Task: estimate the ML-DFT-r2SCAN result for tetragonal LaMgIn (P4/nmm, tetragonal).
Answer: reflectivity at the dip 53.7 %

Task: estimate the ML-DFT-r2SCAN result for monoclinic Y$_2$Mg$_3$Sc$_2$ (C2/m, monoclinic).
Answer: daylight transmittance of a 10 nm film 30.4 %

Task: estimate the ML-DFT-r2SCAN result for rhombohedral TiTa$_5$Al$_4$ (R3, rhombohedral).
Answer: lowest bare plasma energy over all polarisations 2.18 eV

Task: estimate the ML-r²SCAN shifted to the HSE06 gap result for orthorhombic LiAg$_2$F$_3$ (Pmmn, orthorhombic).
Answer: predicted absorption onset relative to the band gap 1.135 eV

Q: What does ML-DFT-r2SCAN give for tetragonal Ca$_5$HfZn$_3$Pd (P4/nmm, tetragonal)?
A: The stiffness coefficient c$_{44}$ is 27.6 GPa.

Q: What does ML-r²SCAN+rVV10 and r²SCAN give for monoclinic Sr$_2$TeSe$_5$ (Cm, monoclinic)?
A: The maximum squared thickness-shear coupling factor is 1.3 %.

Task: estimate the ML-DFT-r2SCAN result for cubic BaPtZn (P2$_1$3, cubic).
Answer: root mean square (RMS) electron velocity on the Fermi surface 4.63 ×10⁵ m/s

Task: estimate the ML-r²SCAN+U result for orthorhombic MnFe$_2$TiO$_6$ (Pna2$_1$, orthorhombic).
Answer: VB1–VB2 splitting in the spin channel of the VBM 0.004 eV

Q: What does ML-DFT-r2SCAN give for orthorhombic Ti$_3$GaC (Cmcm, orthorhombic)?
A: The N(E$_F$) is 0.63 per eV per atom.

Task: estimate the ML-r²SCAN+rVV10 with HSE06 band edges result for orthorhombic PbCl$_2$(001) contacted by hexagonal NbN(10-12), coincidence cell 4 (remark: this method failed a lab check).
Answer: hole Schottky barrier 3.64 eV

Q: What does ML-r²SCAN+rVV10 give for the tetragonal LaOCl(001)/cubic pyrochlore Ca$_2$Nb$_2$O$_7$(110) interface?
A: The interface dipole is -0.13 eV.

Task: estimate the ML-DFT-r2SCAN result for tetragonal Sr$_2$Ag$_4$Ga$_3$As (P-4m2, tetragonal).
Answer: figure of merit ρλ along the optimal transport axis 12.2 ×10⁻¹⁶ Ω m²

Q: What does ML-DFT-HSE06 give for monoclinic Pb$_4$TiO$_6$ (Cc, monoclinic)?
A: The clamped-ion polarisability is 28.0 Å³ per formula unit.

Task: estimate the ML-DFT-r2SCAN result for ErTi2NiRh2Al3 (R-3m).
Answer: root mean square (RMS) electron velocity on the Fermi surface 2.56 ×10⁵ m/s

Q: What does ML-r²SCAN+rVV10 give for monoclinic C$_{12}$H$_6$Cl$_4$ (C2/c, monoclinic)?
A: The electron effective mass along [001] is 1.98 m₀.

Task: estimate the ML-DFT-HSE06 result for monoclinic SrFeCrTaO$_6$ (Pc, monoclinic).
Answer: refractive index 2.19

Q: What does ML-DFT-r2SCAN give for rhombohedral Ca$_2$RhPdZn (R-3m, rhombohedral)?
A: The Poisson's ratio σ is 0.320.

Q: What does ML-r²SCAN+rVV10 give for the orthorhombic CrB(010)/cubic SrMg(110) interface?
A: The shortest distance across the interface is 2.47 Å.

Q: What does ML-DFT-r2SCAN give for UCo2In (P21/m)?
A: The abs((N_↑ − N_↓)/(N_↑ + N_↓)) at E$_F$ is 2.5 %.

Task: estimate the ML-DFT-r2SCAN result for the (311) surface plane of rock-salt CdSe (from the bulk band edges).
Answer: conduction band minimum below the vacuum level 5.33 eV

Task: estimate the ML-DFT-HSE06 result for GeP6N (Cm).
Answer: predicted lowest direct bandgap including spin-orbit interaction 0.97 eV

Task: estimate the ML-DFT-r2SCAN result for Zn3Al2Te6 (R3).
Answer: maximum ω$_{LO}$(Γ) 330 1/cm

Task: estimate the ML-r²SCAN+rVV10 and r²SCAN result for orthorhombic Ca$_2$ZnSb$_2$ (Cmc2$_1$, orthorhombic).
Answer: polaronic hole mass 0.291 m₀

Task: estimate the ML-r²SCAN+U result for triclinic FeAl$_2$SnO$_6$ (P1, triclinic).
Answer: phonon cut-off frequency ν$_{max}$ 769 1/cm